Approximate values from a learned model for materials that may not exist (not simulated directly):

| formula | space group | functional | CBM effective mass [m_0] |
|---|---|---|---|
| Ir9GaO12(BO3)2 | P1 | ML-r2SCAN+U | 2.3 |
| C₁₄H₂₆N₄O₈S | #1 | ML-r2SCAN+rVV10 | 10 |
| Na₃Nd₃W₂O₁₂ | #230 | ML-r2SCAN | 1.6 |
| NiCoP₄O₁₂ | #15 | ML-r2SCAN+U | 44 |
| BaCa₁₂Bi₆O₂ | #2 | ML-r2SCAN+rVV10 | 0.4 |
| Bi2ScCrO6 | P21/c | ML-r2SCAN+U | 0.6 |
| TlScVI₆ | #149 | ML-r2SCAN+U+rVV10 | 4 |
| GeSi2 | Cmcm | ML-r2SCAN | 0.3 |
| Sr₂CaMgGa₂F₁₄ | #12 | ML-r2SCAN | 0.6 |
| ordered In₀.₂₅Ga₀.₇₅Sb | #31 | ML-r2SCAN+rVV10 | 0.06 |
| LiSiTaO₅ | #14 | ML-r2SCAN | 1.7 |
| La₂Cu₂O₂SeS | #99 | ML-r2SCAN | 0.5 |
| Na₂Sc₂ZrSe₆ | #12 | ML-r2SCAN+rVV10 | 0.8 |
| Al3CrO7 | Ccc2 | ML-r2SCAN+U | 4 |
| Mg₄MnSe₅ | #8 | ML-r2SCAN+rVV10 | 0.27 |
| BaZnP2Se6 | P21 | ML-r2SCAN+rVV10 | 1.0 |